Task: estimate the ML-DFT (r2SCAN) result for the (112) face of ZrSn4O10 in P-1, triclinic (from the bulk band edges).
Answer: ionization energy 7.96 eV

Task: estimate the ML-r²SCAN+rVV10 result for HPOF2 in Pbca.
Answer: conduction-band effective mass 1.39 m_0

Q: What does ML-DFT (r2SCAN) give for Sr3Si8As7P7 in P21/c, monoclinic (remark: without LO-TO splitting)?
A: The maximum zone-center phonon frequency (no LO-TO splitting) is 495 cm^-1.

Task: estimate the ML-DFT (r2SCAN) result for NiAs2Se4 in Cm, monoclinic.
Answer: conduction-band effective mass 0.46 m_0

Q: What does ML-DFT (r2SCAN) give for the (11-2) face of Ba4Ca8Zn2Ag3Pt3 in C2/c, monoclinic?
A: The WF is 2.64 eV.

Task: estimate the ML-DFT (r2SCAN) result for the (041) surface of La2Ga5Si in Cmcm.
Answer: E_surf 0.90 J/m^2

Q: What does ML-r²SCAN+rVV10 give for La2O3-TiO2 glass (molar ratio 70.9:29.1) (remark: a learned potential made the glass)?
A: The formation energy per atom (E_form) is -3.67 eV atom⁻¹.

Q: What does ML-r²SCAN and r²SCAN+rVV10 give for Ba2LaPaAs4 in P2/m, monoclinic?
A: The ε(0) is 34.9.

Task: estimate the ML-r²SCAN with HSE06 band edges result for Pt3Sn on a 6H-SiC (000-1) substrate (remark: this method failed a lab check).
Answer: n-type SBH 0.79 eV

Task: estimate the ML-DFT (r2SCAN) result for Pd4BiSb in C2/m.
Answer: free-carrier plasma frequency 5.29 eV

Task: estimate the ML-r²SCAN with HSE06 band edges result for ZrNi2Si2 on a 6H-SiC (0001) substrate (remark: this method failed a lab check).
Answer: n-type SBH 1.16 eV

Q: What does ML-r²SCAN+U, with HSE06's ε∞ give for K2FeP2O7 in P-421m, tetragonal?
A: The ε(0) is 6.38.

Task: estimate the ML-r²SCAN+rVV10 result for the (010) face of Ba2SnGeCl8 in P-1, triclinic.
Answer: ionization energy 6.38 eV

Q: What does ML-DFT (r2SCAN) give for MnSc6W5 in Immm?
A: The ΔHf is 0.15 eV atom⁻¹.

Q: What does ML-DFT (r2SCAN) give for the (110) face of Ag4TeS in Pmmm, orthorhombic?
A: The WF is 4.98 eV.

Q: What does ML-DFT (r2SCAN) give for a dilute Rh solute in elemental manganese (Mn) in P4132, cubic?
A: The dissolution energy from the elemental solute is -0.98 eV.

Q: What does ML-DFT (r2SCAN) give for Cs and F on each other's sites in CsCu2F7 in C2/c, monoclinic (charge: 0)?
A: The antisite pair formation energy (nearby sites) is 3.33 eV.

Q: What does ML-DFT (r2SCAN) give for Mo2B on O-terminated diamond(001)?
A: The interfacial energy γ is -1.21 J/m^2.

Q: What does ML-r²SCAN with HSE06 band edges give for O on F's site in Ca2NF in Fd-3m (remark: further charges may be stable)?
A: The (-/0) level relative to the valence band maximum is 0.75 eV.

Task: estimate the ML-DFT (r2SCAN) result for Pm6TaIn5 in Cmmm, orthorhombic (remark: 4f levels left out).
Answer: predicted band gap 0.00 eV

Task: estimate the ML-PBEsol+U result for NiVO3 in Cmcm, orthorhombic.
Answer: optical dielectric constant 4.70

Task: estimate the ML-r²SCAN+rVV10 with HSE06 band edges result for a trigonal Ni2In3 (01-11) contact on cubic BaZrO3 (100) (remark: this method failed a lab check).
Answer: n-type SBH 1.38 eV

Q: What does ML-r²SCAN+rVV10 with HSE06 band edges give for F on S's site in CsSCN in Pnma (remark: further charges may be stable)?
A: The (-/0) level relative to the valence band maximum is 2.17 eV.

Q: What does ML-r²SCAN with hybrid band edges give for amorphous I0.6Si0.4O1.4Ho0.6 on GaN (remark: a learned potential made the glass; this method failed a lab check; 4f levels left out)?
A: The ΔEc (I0.6Si0.4O1.4Ho0.6 relative to GaN) is 2.21 eV.